{"compound": "ZrN contact on AlGaN2(10-10)", "method": "ML-r2SCAN", "energy per unit interface area [J m-2]": 0.60}
{"compound": "monoclinic SrBi2O4(100)/orthorhombic KO(111) interface", "method": "ML-r2SCAN+rVV10", "remark": "this method failed a lab check", "interface separation energy [J m-2]": 0.26}
{"compound": "Tb2Rb3Br9", "space_group": "R-3c, rhombohedral", "method": "ML-r2SCAN+rVV10", "bulk modulus B_0 [GPa]": 16.5}
{"compound": "Ag2CaGeSe4", "space_group": "P-42m, tetragonal", "system": "Sc substituting for Ca (Sc_Ca)", "method": "an ML model of the study of a defect (r2SCAN+rVV10, against HSE06's band edges)", "remark": "further charges may be stable", "E_form (mid-gap Fermi level, growth conditions favoring the defect) [eV]": 0.97}
{"compound": "In0.375Ga0.625As0.625P0.375/MgS1−xSex (x = 0.0625) heterostructure grown on GaAs(110)", "method": "ML-HSE06 + spin-orbit coupling", "remark": "this method failed a lab check", "valence band discontinuity ΔE_v (positive if higher in In0.375Ga0.625As0.625P0.375) [eV]": 2.40}
{"compound": "Hf2ZrO6", "space_group": "Pca21", "system": "(100) surface", "method": "ML-r2SCAN", "surface formation energy [J m-2]": 1.57}
{"compound": "CeSr2SiN4", "space_group": "P21, monoclinic", "method": "ML-HSE06", "predicted band gap [eV]": 2.44}
{"compound": "Fe4Ta6BrO19", "space_group": "P-1, triclinic", "method": "ML-r2SCAN+U", "electron effective mass m* [m₀]": 10.9}
{"compound": "CoSb2O3Br2 homobilayer", "method": "ML-r2SCAN+rVV10", "remark": "this method failed a lab check", "separation work [J m-2]": 0.251}
{"compound": "VTaLa2O2N4", "space_group": "Pmn21, orthorhombic", "system": "(310) face", "method": "ML-r2SCAN", "surface formation energy [J m-2]": 1.34}
{"compound": "Be5Si2N6", "space_group": "Pmm2, orthorhombic", "method": "ML-HSE06", "predicted band gap [eV]": 4.37}
{"compound": "Tl2H2S", "space_group": "C2/m, monoclinic", "system": "H–Tl antisite pair, charge: 0", "method": "ML-r2SCAN+rVV10", "antisite pair formation energy (nearby sites) [eV]": 1.83}